Compound	Symmetry	Case	Functional	net moment change [μB]
hexagonal Zn3HfGe2	No. 182	neutral zinc vacancy, Zn-rich conditions	ML-DFT (r2SCAN)	0.0
cubic Ag12As4Se13	No. 217	neutral arsenic vacancy, As-rich conditions	ML-DFT (r2SCAN)	0.5
cubic UKS3	No. 221	neutral sulfur vacancy, S-rich conditions	ML-r2SCAN+U	1.4
trigonal Pu2O2S (plutonium(III) oxysulfide)	No. 164	neutral oxygen vacancy, O-rich conditions	ML-DFT (r2SCAN)	0.2